Rough figures, taken from calculations and perturbed at random

polar orthorhombic hafnium oxide in Pca21, No. 29, complex formed by O-site N and Hf-site Si by approximate DFT-HSE06 (remark: some electrons of N_O–Si_Hf(-3) may be the host's own) => Eb for N_O (q = -1) + Si_Hf (q = -2) -> (N_O-Si_Hf) (q = -3) (energy cost of separating the pair) -0.34 eV